Output of a DFT surrogate for known or invented materials

## trigonal Mg3SbAs (#156), interchange of one Mg atom and one Sb atom, charge: 0
ML-r2SCAN+rVV10 results
energy to exchange two nearby atoms: 3.60 eV

## amorphous Al62Zr38 oxide
ML-r2SCAN+rVV10 results
remark: a learned potential made the glass
density: 4.21 g/cm³